Estimates for ideal, clean interfaces

With ML-predicted r2SCAN+rVV10, we obtain for ZrN(110) with a TiAl(101) overlayer (remark: this method has passed no lab check, and failed one on pairs that react) a reversible work per unit area to separate the interface into two free surfaces of 3.27 J/m2.
Calculations on hexagonal ZrB2(10-11)/tetragonal Hf5Te4(100) with ML-predicted r2SCAN+rVV10 yield a work per unit area to separate the interface into two free surfaces of 1.37 J/m2.
Calculations on Ibam Ti6Ge5(010) on Cmcm SrSn(111) with ML-predicted r2SCAN+rVV10 yield a work per unit area to separate the interface into two free surfaces of 1.48 J/m2.
With ML-predicted r2SCAN+rVV10, we obtain for Pt(111) on KCl(001) (rock salt structure) (remark: this method failed a lab check: a work of adhesion's change between two substrates) a reversible work per unit area to separate the interface into two free surfaces of 0.52 J/m2.
Calculations on tetragonal SrGa4(103)/cubic BaZrO3(100) with ML-predicted r2SCAN+rVV10 (remark: this method failed a lab check: work of separation) yield a work per unit area to separate the interface into two free surfaces of 1.1 J/m2.
With ML-predicted r2SCAN+rVV10, we obtain for cubic LiAlGe(110)/TiO2(110) (P42/mnm) a work per unit area to separate the interface into two free surfaces of 0.97 J/m2.
Calculations on Cmcm CaAg(001) on Fd-3m Ge(110) with ML-predicted r2SCAN+rVV10 (remark: this method failed a lab check: work of separation) yield a work per unit area to separate the interface into two free surfaces of 1.98 J/m2.
With ML-predicted r2SCAN+rVV10, we obtain for cubic GaAs(110)/orthorhombic SrZrO3(010) a work per unit area to separate the interface into two free surfaces of 0.88 J/m2.
With ML-predicted r2SCAN+rVV10, we obtain for trigonal NiTe2(0001)/tetragonal ZrH2(101) a work per unit area to separate the interface into two free surfaces of 1.23 J/m2.
With ML-predicted r2SCAN+rVV10, we obtain for cubic LaMg(100)/cubic Ta(111) a work per unit area to separate the interface into two free surfaces of 2.86 J/m2.
Calculations on Pm-3m VTc(110) on F-43m YNiBi(110) with ML-predicted r2SCAN+rVV10 (remark: this method failed a lab check: work of separation) yield a work per unit area to separate the interface into two free surfaces of 2.94 J/m2.
With ML-predicted r2SCAN+rVV10, we obtain for cubic NbIr3(111)/hexagonal PbI2(0001) (remark: this method failed a lab check: work of separation) a work per unit area to separate the interface into two free surfaces of 0.62 J/m2.
With ML-predicted r2SCAN+rVV10, we obtain for tetragonal IrO2(100)/orthorhombic WTe2(001) a work per unit area to separate the interface into two free surfaces of 0.47 J/m2.
With ML-predicted r2SCAN+rVV10, we obtain for cubic Mo(110)/cubic TbZn(110) a work per unit area to separate the interface into two free surfaces of 3.49 J/m2.
With ML-predicted r2SCAN+rVV10, we obtain for cubic CoSi2(111)/tetragonal Fe2B(101) a work per unit area to separate the interface into two free surfaces of 3.97 J/m2.
Calculations on tetragonal MoO2(101)/cubic Mo(110) with ML-predicted r2SCAN+rVV10 yield a work per unit area to separate the interface into two free surfaces of 3.42 J/m2.